Machine-learning estimates, not calculations

Compound	Space group	Case	Method	Result
θ-Al2O3	-	Ca_Al substitution beside substitutional C on the O sublattice	ML-predicted HSE06	neutral complex dissociation energy 2.34 eV
wurtzite GaN	P63mc	vacancy left by a missing N atom paired with the N monovacancy at nearest-neighbour distance	ML-estimated HSE06	binding energy (positive if they attract) (v_N(+1) + v_N(+1) → v_N–v_N(+2)) -0.23 eV
monoclinic HfO2	-	Mo_Hf substitution next to niobium substituting for hafnium	ML-HSE06	energy gain upon Mo_Hf(0) + Nb_Hf(+1) → Mo_Hf–Nb_Hf(+1) 0.03 eV
3C-SiC	F-43m	Bi_Si-Ni_i pair	ML-predicted HSE06	E_B (neutral) 0.06 eV
β-Ga2O3	-	As_O-Li_i pair	ML-estimated HSE06	binding energy for all-neutral constituents 2.16 eV